These calculated values have been blurred a little, so none is exact

approximate HSE06 run on wurtzite AlN, S_N-Zn_Al complex finished: transition level above valence band (+1/0) = 0.54 eV
approximate HSE06 run on θ-Al2O3, V_Al defect immediately neighbouring the H interstitial (remark: v_Al–H_i(-4) may not be converged) finished: thermodynamic charge transition level (-2/-4) from the valence band = 6.37 eV
approximate HSE06 run on zinc-blende SiGe in F-43m, B on Ge's site next to B on Si's site, an ordered alloy (remark: at or just beyond a band edge in HSE06) finished: location of ε(0/-2) above the valence band edge = -0.04 eV
approximate HSE06 run on 2H-MoS2 in P63/mmc, single S vacancy in the first coordination shell of interstitial H finished: +1/0 charge-state transition energy above the VBM = 0.25 eV
approximate HSE06 run on bulk hexagonal BN, nearest-neighbor pair of a H atom at an interstitial site and a vacant N site finished: +2/0 level, VBM-referenced = 1.39 eV
approximate HSE06 run on hafnon (HfSiO4), Ti replacing a Hf atom paired with a H atom at an interstitial site finished: (-2/-3) level measured from the valence band maximum = 6.54 eV
approximate HSE06 run on wurtzite GaN, one Be atom in place of a host Ga atom and Zn substituting for Ga on neighbouring sites (remark: the host may rearrange around Be_Ga–Zn_Ga(+1)) finished: transition level above valence band (+1/-1) = 0.16 eV
approximate HSE06 run on monoclinic ZrO2, nearest-neighbour pair of one Sr atom in place of a host Zr atom and a single Ge atom replacing Zr (remark: the host may rearrange around Ge_Zr–Sr_Zr(0)) finished: ε(0/-2) − E_V = 1.99 eV
approximate HSE06 run on zinc-blende GaAs in F-43m, Si_Ga substitutional defect in the first coordination shell of O on the As sublattice finished: E(+2/0) − E_VBM = 1.1 eV
approximate HSE06 run on β-Si3N4, C substituting for N paired with Ti replacing a Si atom finished: ε(-1/-2) above the valence band maximum = 4.52 eV
approximate HSE06 run on α-quartz SiO2, nearest-neighbor pair of a V_Si vacancy and substitutional Zr on the Si sublattice (remark: Zr_Si–v_Si(-2) can rearrange into a lower defect; Zr_Si–v_Si(-2) may not be converged; Zr_Si–v_Si can rearrange into a lower defect) finished: ε(-1/-2) referenced to the valence band edge = 5.96 eV
approximate HSE06 run on cubic GaP, oxygen in place of one phosphorus atom beside nitrogen substituting for phosphorus finished: +1/0 level relative to the VBM = 0.99 eV